Output of a DFT surrogate for real and hypothetical materials (not calculations):

Task: estimate the ML-r2SCAN+rVV10 with HSE06 band edges result for cubic aluminum arsenide (110) grown on pyrochlore gadolinium titanate (100) (remark: 4f levels left out).
Answer: valence offset (film less substrate) 3.20 eV

Q: What does ML-r2SCAN+rVV10 with HSE06 band edges give for orthorhombic gold(III) oxide (100) grown on cubic magnesium stannide (111)?
A: The valence offset (film less substrate) is -1.52 eV.

Q: What does ML-r2SCAN+rVV10 with HSE06 band edges give for hexagonal gallium nitride (11-20) grown on CsCl-type thallium chloride (100)?
A: The valence offset (film less substrate) is -0.24 eV.

Task: estimate the ML-r2SCAN+rVV10 with HSE06 band edges result for I41/a SrWO4(001) on R-3 MgTiO3(0001).
Answer: valence offset (film less substrate) -0.74 eV

Task: estimate the ML-r2SCAN+rVV10 with HSE06 band edges result for rock-salt potassium iodide (100) grown on cubic strontium titanate (100).
Answer: valence offset (film less substrate) 1.29 eV

Task: estimate the ML-r2SCAN+rVV10 with HSE06 band edges result for tetragonal tin monoxide (001) grown on cubic calcium sulfide (100).
Answer: valence offset (film less substrate) 1.10 eV

Q: What does ML-r2SCAN+rVV10 with HSE06 band edges give for cubic thulium oxide (110) grown on tetragonal germanium dioxide (110), coincidence cell 4 (remark: 4f levels left out)?
A: The valence offset (film less substrate) is 0.79 eV.

Q: What does ML-r2SCAN+rVV10 with HSE06 band edges give for P212121 BaSiO3(001) on Fd-3m Ge(110), fit 3?
A: The valence offset (film less substrate) is -4.02 eV.

Q: What does ML-r2SCAN+rVV10 with HSE06 band edges give for Fd-3m Ge(110) on R-3m CuCrO2(1-102)?
A: The valence offset (film less substrate) is 1.47 eV.

Task: estimate the ML-r2SCAN+rVV10 with HSE06 band edges result for cubic zinc diselenide (100) grown on monoclinic strontium metasilicate (11-1).
Answer: valence offset (film less substrate) 3.26 eV

Task: estimate the ML-r2SCAN+rVV10 with HSE06 band edges result for monoclinic magnesium tungstate (010) grown on rhombohedral SrNiF6 (11-20).
Answer: valence offset (film less substrate) 2.21 eV

Task: estimate the ML-r2SCAN+rVV10 with HSE06 band edges result for F-43m ScNiSb(110) on R3m MoS2(0001).
Answer: valence offset (film less substrate) 0.88 eV

Q: What does ML-r2SCAN+rVV10 with HSE06 band edges give for palmierite-type Ba3P2O8 (0001) grown on trigonal MgBe2N2 (0001)?
A: The valence offset (film less substrate) is -2.58 eV.

Q: What does ML-r2SCAN+rVV10 with HSE06 band edges give for orthorhombic V2MoO8 (010) grown on tetragonal zinc fluoride (100)?
A: The valence offset (film less substrate) is 1.92 eV.

Task: estimate the ML-r2SCAN+rVV10 with HSE06 band edges result for hexagonal cadmium selenide (11-20) grown on δ-UO3 (110).
Answer: valence offset (film less substrate) 1.39 eV

Q: What does ML-r2SCAN+rVV10 with HSE06 band edges give for P-4m2 AlInAs2(100) [zincblende (110)] on P63/mmc MoS2(0001)?
A: The valence offset (film less substrate) is 0.34 eV.

Task: estimate the ML-r2SCAN+rVV10 with HSE06 band edges result for cubic magnesium ditelluride (100) grown on cubic carbon (100).
Answer: valence offset (film less substrate) 0.76 eV

Q: What does ML-r2SCAN+rVV10 with HSE06 band edges give for cubic barium oxide (100) grown on orthorhombic Ag2BaSnS4 (001)?
A: The valence offset (film less substrate) is -0.33 eV.

Task: estimate the ML-r2SCAN+rVV10 with HSE06 band edges result for hexagonal aluminum nitride (11-20) grown on fluorite thorium dioxide (110).
Answer: valence offset (film less substrate) 1.68 eV

Q: What does ML-r2SCAN+rVV10 with HSE06 band edges give for trigonal magnesium iodide (0001) grown on rhombohedral molybdenum disulfide (0001)?
A: The valence offset (film less substrate) is -1.04 eV.

Task: estimate the ML-r2SCAN+rVV10 with HSE06 band edges result for cubic lithium selenide (111) grown on rhombohedral lithium cobalt oxide (10-14).
Answer: valence offset (film less substrate) 0.86 eV

Q: What does ML-r2SCAN+rVV10 with HSE06 band edges give for R-3m Sr2NI(10-14) on F-43m InP(110)?
A: The valence offset (film less substrate) is -0.18 eV.

Q: What does ML-r2SCAN+rVV10 with HSE06 band edges give for matlockite-type lead fluorobromide (001) grown on rhombohedral molybdenum disulfide (0001), coincidence cell 2?
A: The valence offset (film less substrate) is -2.00 eV.

Q: What does ML-r2SCAN+rVV10 with HSE06 band edges give for cubic magnesium aluminate (110) grown on hexagonal beryllium oxide (10-10)?
A: The valence offset (film less substrate) is 0.08 eV.